# Machine-learning estimates

Compound & Method & Remark & Elastic modulus (E) [GPa] \\
\hline
non-crystalline Si$_{0.71}$P$_{0.24}$Al$_{0.05}$O$_{2.095}$ & ML-r2SCAN+rVV10 & a learned potential made the glass & 62 \\
glassy TiO$_{2}$-Nb$_{2}$O$_{5}$-Sc$_{2}$O$_{3}$-Ta$_{2}$O$_{5}$ (molar ratio 71:19.4:6.5:3.2) & ML-r2SCAN+rVV10 & a learned potential made the glass & 105 \\
amorphous Ta80Ge12Nb8 oxide & ML-r2SCAN+rVV10 & a learned potential made the glass & 87 \\
non-crystalline Nb$_{0.71}$Ti$_{0.29}$O$_{2.355}$ & ML-r2SCAN+rVV10 & a learned potential made the glass & 79 \\
amorphous Ge67Te23S10 & ML-r2SCAN+rVV10 & a learned potential made the glass & 47.3 \\
non-crystalline Si$_{0.5}$In$_{0.35}$Y$_{0.15}$O$_{1.75}$ & ML-r2SCAN+rVV10 & a learned potential made the glass & 86 \\
non-crystalline Ta$_{0.48}$Zr$_{0.4}$Ti$_{0.12}$O$_{2.24}$ & ML-r2SCAN+rVV10 & a learned potential made the glass & 111 \\
a-Fe$_{0.51}$Co$_{0.11}$B$_{0.38}$ & ML-r²SCAN & a learned potential made the glass; the modulus is about 15% above a fully relaxed glass's & 221 \\